README: all listed values are machine-learned estimates of what the stated method would give and should not be cited as calculations or measurements. Some random noise has been added.

Estimated work of separation after relaxation for Ta-ended tungsten carbide-type TaN(0001) coated with In(101), with 1.3e15 atoms/cm² of nitrogen at the boundary (remark: not checked against measurements) (ML-DFT (r2SCAN)): 1.6 J/m2.
The bulk-to-interface transfer energy (dopant energy at the best interface site minus that in the semiconductor) obtained with ML-DFT (r2SCAN) for tellurium on a host lattice site at the Si(110) face beneath a layer of MoNi3 (remark: an idealized interface) is -1.8 eV.
Note that the ML-r2SCAN+rVV10 impurity-modified work of separation for Ni(111) on BaF2(111) with 13.7 atoms of boron per square nanometre trapped beneath the film (remark: this method failed a lab check: a work of adhesion's change between two substrates) is 0.8 J/m2.
ML-hybrid DFT (HSE06) | the Sn4V cluster in Ge with copper at an interstitial site attached | neutral-interstitial binding energy | 1.5 eV
At the ML-DFT (r2SCAN) level, the segregation energy (energy change on moving the dopant from inside the semiconductor to its most stable interface site) for amorphous Al2Mg2O5 on Si(001) with the Mo_i defect at the interface (remark: an idealized interface; a learned potential made the glass) is 0.0 eV.
In ML-r2SCAN+rVV10, the relaxed work of separation associated with Ir(001)/ZrO2-ended BaZrO3(001) with aluminum at 0.89 monolayer coverage between film and substrate (remark: this method failed a lab check: a work of adhesion's change between two substrates) is about 1.7 J/m2.
[ML-hybrid DFT (HSE06)] The interstitial detachment energy (cost of moving the added interstitial far from the cluster, all species neutral) for the titanium interstitial attached to a single AsV defect in diamond cubic Si (Fd-3m) is 3.28 eV.
The ML-hybrid DFT (HSE06) functional places the pair binding energy (positive if bound) for neutral defects for Sb on As's site next to Se on As's site in zinc-blende GaAs (F-43m) at -0.1 eV.
ML-hybrid DFT (HSE06) predicts the pairing energy (positive = bound) for neutral defects for Mg on Si's site next to interstitial Mn in diamond cubic Si (Fd-3m) to be about 2.2 eV.
If ML-hybrid DFT (HSE06) is used for the complex formed when an extra lithium atom between lattice sites joins a single Ge3V defect in diamond cubic silicon (Fd-3m), the resulting capture energy (drop in energy on adding one neutral interstitial to the neutral cluster) is about 1.93 eV.
Within ML-DFT (r2SCAN), the dopant segregation energy (best interface site relative to the semiconductor interior, negative if the interface is preferred) for interstitial iron in the interfacial region of VNi2Ga (relaxed from COD 1522462)/SiGe(110) (remark: an idealized interface) comes to -2.0 eV.
